These calculated values have been blurred a little, so none is exact

Within approximate HSE06, nitrogen replacing an oxygen atom in monoclinic HfO2 (remark: N_O(+5) may not be converged) is found to have a +5/+4 thermodynamic level (from VBM) of 0.6 eV.
The Al-on-Zn substitution as a nearest neighbour of Sn substituting for Ga in crystalline InGaZnO4, with Ga and Zn ordered in rows was studied in approximate HSE06, where its binding energy of the pair in charge state +2 equals -0.17 eV.